I6 K2 O18 Ti1 (R3̄) was studied in ML-r2SCAN shifted to the HSE06 gap, where its refractive index at 589 nm equals 2.12. Within ML-r2SCAN+U shifted to the HSE06 gap, C4 Fe2 Mg1 O12 (P1̄) is found to have a refractive index at 589 nm of 1.86. (C₆H₄O₂)(C₆I₂F₄) (P1̄) was studied in ML-r2SCAN+rVV10 shifted to the HSE06 gap, where its refractive index at 589 nm equals 2.00. Within ML-r2SCAN+rVV10 shifted to the HSE06 gap, Si28H26Lu2O4Ti (C2) is found to have a refractive index at 589 nm of 2.86. Br8 Mn1 Na3 Tl3 (R3̄m) was studied in ML-r2SCAN+U+rVV10 shifted to the HSE06 gap, where its refractive index at 589 nm equals 1.99. As1 Mn1 Rb1 (P4/nmm) was studied in ML-r2SCAN+rVV10 shifted to the HSE06 gap, where its refractive index at 589 nm equals 3.27. Cs2 Ge1 O1 S1 Te1 (C2/m) was studied in ML-r2SCAN+rVV10 shifted to the HSE06 gap, where its refractive index at 589 nm equals 2.05. Au1 Li1 Se1 (Fddd) was studied in ML-r2SCAN shifted to the HSE06 gap, where its refractive index at 589 nm equals 2.84. Within ML-r2SCAN shifted to the HSE06 gap, Al1 Ga1 O4 Zn1 (P4₁22) is found to have a refractive index at 589 nm of 1.84. Within ML-r2SCAN+U shifted to the HSE06 gap, Br6 Ra1 V1 (C2/m) is found to have a refractive index at 589 nm of 2.48. Within ML-r2SCAN+rVV10 shifted to the HSE06 gap, Rb3Bi5Tl2S10 (Pnnm) is found to have a refractive index at 589 nm of 3.37. Within ML-r2SCAN+U shifted to the HSE06 gap, Hf1 Mn1 O8 P2 (I4̄m2) is found to have a refractive index at 589 nm of 1.80. Within ML-r2SCAN+U shifted to the HSE06 gap, GaRhSe2O6 (Cmc21) is found to have a refractive index at 589 nm of 2.14. titanium oxynitrate (P2₁/m) was studied in ML-r2SCAN+U shifted to the HSE06 gap, where its refractive index at 589 nm equals 1.89. Within ML-r2SCAN shifted to the HSE06 gap, K2Ba2(CO3)3 (Amm2) is found to have a refractive index at 589 nm of 1.62. Mn1 O1 Sn1 Te1 (P2₁) was studied in ML-r2SCAN+U shifted to the HSE06 gap, where its refractive index at 589 nm equals 3.92. Ca1 Ge1 In1 N1 Sr1 (P2₁/m) was studied in ML-r2SCAN shifted to the HSE06 gap, where its refractive index at 589 nm equals 3.97. Within ML-r2SCAN+rVV10 shifted to the HSE06 gap, C₂H₈LiAsF₆Np₂ (Pnma) is found to have a refractive index at 589 nm of 1.74. Al2 B2 Bi2 Ca1 Se10 (P4/nmm) was studied in ML-r2SCAN shifted to the HSE06 gap, where its refractive index at 589 nm equals 3.65. Cl6 H10 O2 Sr6 (P2₁/c) was studied in ML-r2SCAN+rVV10 shifted to the HSE06 gap, where its refractive index at 589 nm equals 1.70. Fr2 S4 Se1 (C2/m) was studied in ML-r2SCAN+rVV10 shifted to the HSE06 gap, where its refractive index at 589 nm equals 2.44. Ba2 O5 Te1 (C2) was studied in ML-r2SCAN shifted to the HSE06 gap, where its refractive index at 589 nm equals 1.86. Within ML-r2SCAN shifted to the HSE06 gap, Mg2 N3 Sb1 (Cmc2₁) is found to have a refractive index at 589 nm of 2.30. Ca2 O12 S3 Se1 Sr2 (I4̄m2) was studied in ML-r2SCAN+U shifted to the HSE06 gap, where its refractive index at 589 nm equals 1.70. P15H14N2OSe (P-1) was studied in ML-r2SCAN+rVV10 shifted to the HSE06 gap, where its refractive index at 589 nm equals 2.35. Li1 O3 Rb1 Th1 (P2₁/m) was studied in ML-r2SCAN shifted to the HSE06 gap, where its refractive index at 589 nm equals 1.80. C₁₀H₁₆Cu₃N₁₀Zn (P1̄) was studied in ML-r2SCAN+rVV10 shifted to the HSE06 gap, where its refractive index at 589 nm equals 1.74. Au1 K3 Ni1 O7 Se1 (Pmmn) was studied in ML-r2SCAN+U shifted to the HSE06 gap, where its refractive index at 589 nm equals 1.82. Within ML-r2SCAN+rVV10 shifted to the HSE06 gap, ZnInAlTe2Se2 (C2) is found to have a refractive index at 589 nm of 3.01. Mo7 O22 Rb2 (R3) was studied in ML-r2SCAN shifted to the HSE06 gap, where its refractive index at 589 nm equals 2.23. Ca7 O22 Sr1 Ti3 Zn5 (P1) was studied in ML-r2SCAN+U shifted to the HSE06 gap, where its refractive index at 589 nm equals 2.05. Fe3 O15 Rh7 (P6₃/mcm) was studied in ML-r2SCAN+U shifted to the HSE06 gap, where its refractive index at 589 nm equals 3.11.